At the ML-r2SCAN+rVV10 level, the (112) facet of HfS [#109] shows a γ_surf of 2.01 J/m^2.

At the ML-r2SCAN meta-GGA level, the (10-17) facet of Sc8P3Se4S [#166] shows a γ_surf of 0.79 J/m^2.

According to ML-r2SCAN meta-GGA, the (112) facet of ZrMnSi2 [#71] has a γ_surf of 1.86 J/m^2.

At the ML-r2SCAN meta-GGA level, the (20-1) facet of Ba2SrSnO6 [#12] shows a γ_surf of 0.85 J/m^2.